Predictions of a model fitted to DFT for possibly hypothetical materials (not first-principles results):

[ML-r²SCAN] BeCs3F5 [I4/mcm]: CBM effective mass = 0.48 m_e
[ML-r2SCAN+rVV10] Cs3TlCl4 [I4/mmm]: CBM effective mass = 0.64 m_e